Rough figures, taken from calculations and perturbed at random

formula; symmetry; case; functional; remark; result
baddeleyite-type hafnium oxide; -; Ti–vacancy defect pair (Ti_Hf–V_Hf); approximate HSE06; "the host may rearrange around Ti_Hf–v_Hf(0); the host may rearrange around Ti_Hf–v_Hf(-1); Ti_Hf–v_Hf can rearrange into a lower defect"; acceptor ionization energy (-/0) 1.75 eV
wurtzite aluminum nitride; -; N–N defect pair (N_i–N_i); approximate HSE06; "the host may rearrange around N_i–N_i(-4); N_i–N_i(-4) may not be converged"; charge-state transition level (4-/2-) referenced to the VBM 5.19 eV
α-Al2O3; R-3c; F on O's site next to a vacancy of O; approximate HSE06; "F_O–v_O(-2) has rearranged away from the named sites; at or just beyond a band edge in HSE06"; charge-state transition level (3-/2-) referenced to the VBM 8.6 eV
monoclinic gallium oxide; -; N–vacancy defect pair (N_O–V_O); approximate HSE06; -; charge-state transition level (2+/3+) referenced to the VBM 1.15 eV